Estimates for ideal, clean interfaces

YGe3(010)/Ta2GaC(0001) was studied in ML-predicted r²SCAN+rVV10, where its separation work equals 4.72 J/m².
Within ML-predicted r²SCAN+rVV10, Ni(100)/Pd(110) is found to have a separation work of 3.64 J/m².
CdSiAs2(101)/PdSe2(001) was studied in ML-predicted r²SCAN+rVV10, where its separation work equals 0.39 J/m².
W5Si3(100)/Li2S(111) was studied in ML-predicted r²SCAN+rVV10 (remark: this method failed a lab check: work of separation), where its separation work equals 1.26 J/m².
CaZrO3(010)/ZrCl2(0001) was studied in ML-predicted r²SCAN+rVV10, where its separation work equals 0.34 J/m².
Pt2Ge(11-21)/Hf2Te(100) was studied in ML-predicted r²SCAN+rVV10, where its separation work equals 2.73 J/m².
Within ML-predicted r²SCAN+rVV10, La2O2Se(01-11)/SrTiO3(110) is found to have a separation work of 1.21 J/m².
Within ML-predicted r²SCAN+rVV10, Cu3TaSe4(100)/CaHCl(001) is found to have a separation work of 0.5 J/m².
Within ML-predicted r²SCAN+rVV10, AuSn(10-11)/DyH2(111) is found to have a separation work of 1.73 J/m².
Within ML-predicted r²SCAN+rVV10, P-3m1 NiTe2(0001) on F-43m GaN(111)A (remark: this method failed a lab check: work of separation) is found to have a separation work of 1.09 J/m².
Within ML-predicted r²SCAN+rVV10, CuInS2(110)/FeSi(110) is found to have a separation work of 1.47 J/m².
Pm-3m ScRh3(100) on P4/mmm FePt(100) was studied in ML-predicted r²SCAN+rVV10, where its separation work equals 4.96 J/m².
Within ML-predicted r²SCAN+rVV10, Pm-3m LaCd(110) on Fm-3m ZrN(100) is found to have a separation work of 1.83 J/m².
TaGe2(10-10)/TaSb2(10-1) was studied in ML-predicted r²SCAN+rVV10, where its separation work equals 1.59 J/m².
Within ML-predicted r²SCAN+rVV10, Pa-3 CuS2(100) on P63/mmc Ti(10-10) is found to have a separation work of 5.65 J/m².
Within ML-predicted r²SCAN+rVV10, CoPt(001)/Sr3Sn2O7(100) (remark: this method failed a lab check: work of separation) is found to have a separation work of 0.83 J/m².
Within ML-predicted r²SCAN+rVV10, Pm-3m LaSn3(110) on Fm-3m K2SnCl6(100) (remark: this method failed a lab check: work of separation) is found to have a separation work of 0.72 J/m².
Within ML-predicted r²SCAN+rVV10, SrNbO3(100)/LaGaO3(100) (remark: this method failed a lab check: work of separation) is found to have a separation work of 3.07 J/m².
Pm-3m YbHg(110) on R-3c GaF3(01-12) was studied in ML-predicted r²SCAN+rVV10 (remark: this method failed a lab check: work of separation), where its separation work equals 1.83 J/m².
Nb5Si3(110)/NiAs(10-10) was studied in ML-predicted r²SCAN+rVV10, where its separation work equals 3.23 J/m².
Within ML-predicted r²SCAN+rVV10, TbTe(100)/MgI2(0001) (remark: this method failed a lab check: work of separation) is found to have a separation work of 0.31 J/m².
Within ML-predicted r²SCAN+rVV10, F-43m BeS(110) on Pnma LaYO3(100) is found to have a separation work of 1.64 J/m².
P6/mmm YB2(11-20) on Fm-3m Na2S(111) was studied in ML-predicted r²SCAN+rVV10 (remark: this method failed a lab check: work of separation), where its separation work equals 0.87 J/m².
Within ML-predicted r²SCAN+rVV10, P-3m1 MgO2H2(0001) on Pmmm KAuO2(001) is found to have a separation work of 0.26 J/m².
YNi2(111)/YZn(100) was studied in ML-predicted r²SCAN+rVV10, where its separation work equals 3.2 J/m².
a Sn(100) coating on Al-terminated Ti2AlC(0001) was studied in ML-predicted r²SCAN+rVV10 (remark: this method has passed no lab check, and failed one on pairs that react), where its ideal work of separation (W_sep) equals 1.51 J/m².
Within ML-predicted r²SCAN+rVV10, Hf5Ge3(10-10)/Ca(100) is found to have a separation work of 1.88 J/m².
PaIr3(111)/BaSnO3(100) was studied in ML-predicted r²SCAN+rVV10 (remark: this method failed a lab check: work of separation), where its separation work equals 2.63 J/m².
Within ML-predicted r²SCAN+rVV10, AuSn(10-11)/CoAl(110) is found to have a separation work of 2.47 J/m².
TiAlN2(001) [rock salt (100)]/Pd4S(110) was studied in ML-predicted r²SCAN+rVV10, where its separation work equals 3.19 J/m².
Within ML-predicted r²SCAN+rVV10, hexagonal C(0001)/Fe(110) is found to have a separation work of 0.8 J/m².
Within ML-predicted r²SCAN+rVV10, NiO(100)/BaS3(100) is found to have a separation work of 0.66 J/m².